Formula; Space group; Functional; Remark; Result
monoclinic zirconium tritelluride (001)/cubic NiMnSb(111) interface; -; ML-r2SCAN+rVV10; this method failed a lab check; work of separation W_sep 1.53 J m⁻²
silica(110) [I-42d] on top of benitoite-type BaTiSi3O9(0001); -; ML-r2SCAN+rVV10 with HSE06 band edges; -; VBM of the film relative to the substrate -1.33 eV
Hf12Co2Ge3Sb; P4/mmm; ML-PBEsol+SOC; -; room-temperature resistivity 98 micro-ohm cm
orthorhombic YMg2Sn2; Cmcm, no. 63; ML-r²SCAN; -; bulk modulus B0 57 GPa
trigonal BaMg2Sb3As3 (20-21); P-3m1, no. 164; ML-r²SCAN; -; surface energy γ 0.40 J m⁻²
cobalt aluminide (110) coating on nickel monosilicide (011) (MnP structure); -; ML-r2SCAN+rVV10; this method failed a lab check; work of separation W_sep 3.26 J m⁻²
melt-quenched amorphous SiMgON (31.4 at.% Si, 4.7 at.% Mg, 56.9 at.% O and 7 at.% N); -; ML-HSE; a learned potential made the glass; estimated bandgap energy with band tails included 5.01 eV
interface of GaAs0.875P0.125 with MgS0.5Te0.5 (substrate: AlAs0.25Sb0.75(001)); -; ML-HSE06+SOC; this method failed a lab check; CBM of the second layer relative to the first layer 1.23 eV